Learned estimates of DFT results for materials that may not exist (not first-principles results):

We ran ML-r2SCAN+rVV10 with HSE06 band edges on a S antisite on the Zn site (S_Zn) in orthorhombic Sr2ZnTiS5 (Cmc21) (remark: further charges may be stable) and found that its acceptor ionization energy (0/−1) is 1.17 eV.
We ran ML-r2SCAN with HSE06 band edges on an Al antisite on the C site (Al_C) in triclinic MgAlInCN4 (P-1) (remark: further charges may be stable) and found that its acceptor ionization energy (0/−1) is 1.47 eV.
We ran ML-r2SCAN with HSE06 band edges on a Cs-site vacancy (V_Cs) in monoclinic Cs4ThMo4O16 (C2/c) (remark: further charges may be stable) and found that its acceptor ionization energy (0/−1) is 1.46 eV.
We ran ML-DD-RSH-CAM on Ga on Ge's site in Ge3Si13 (P1) (remark: further charges may be stable) and found that its acceptor ionization energy (0/−1) is 0.01 eV.
We ran ML-DD-RSH-CAM on Li on the Sr site (Li_Sr) in monoclinic SrCa4O5 (C2/m) (remark: further charges may be stable) and found that its acceptor ionization energy (0/−1) is 1.80 eV.
When Cd on the Au site (Cd_Au) in orthorhombic Au2(SeO3)2(SeO4) (Cmc21) is calculated with ML-r2SCAN+rVV10 with HSE06 band edges (remark: further charges may be stable), the acceptor ionization energy (0/−1) is 1.27 eV.
When O on the Cl site (O_Cl) in rhombohedral Mg2BrCl3 (R-3m) is calculated with ML-DD-RSH-CAM (remark: further charges may be stable), the acceptor ionization energy (0/−1) is 3.15 eV.
When O on the As site (O_As) in orthorhombic MgSnAsP (I212121) is calculated with ML-HSE06 hybrid DFT (remark: further charges may be stable), the acceptor ionization energy (0/−1) is 0.89 eV.
We ran ML-r2SCAN+rVV10 with HSE06 band edges on a S-site vacancy (V_S) in orthorhombic Er2TePb3S5 (Pnma) (remark: further charges may be stable; 4f levels left out) and found that its acceptor ionization energy (0/−1) is 1.58 eV.
When F on O's site in CaB4O7 (Pmn21) is calculated with ML-HSE06 hybrid DFT (remark: further charges may be stable), the acceptor ionization energy (0/−1) is 6.27 eV.
We ran ML-r2SCAN with HSE06 band edges on N on Se's site in Ba2B4Se13 (P21/c) (remark: further charges may be stable) and found that its acceptor ionization energy (0/−1) is 0.83 eV.
We ran ML-r2SCAN with HSE06 band edges on Mg on Y's site in YSi3N5 (P212121) (remark: further charges may be stable) and found that its acceptor ionization energy (0/−1) is 1.25 eV.
We ran ML-r2SCAN+rVV10 with HSE06 band edges on Li on the Hg site (Li_Hg) in monoclinic Mg2HgS3 (Cc) (remark: further charges may be stable) and found that its acceptor ionization energy (0/−1) is 0.70 eV.
We ran ML-DD-RSH-CAM on N on the Se site (N_Se) in tetragonal CuHg2InSe4 (I-42m) (remark: further charges may be stable) and found that its acceptor ionization energy (0/−1) is 0.32 eV.
We ran ML-HSE06 hybrid DFT on a N antisite on the Si site (N_Si) in trigonal Si3N4 (P31c) (remark: further charges may be stable) and found that its acceptor ionization energy (0/−1) is 2.82 eV.
When interstitial O in Sr2ThSi4O12 (P4/nbm) is calculated with ML-HSE06 hybrid DFT (remark: further charges may be stable), the acceptor ionization energy (0/−1) is 2.67 eV.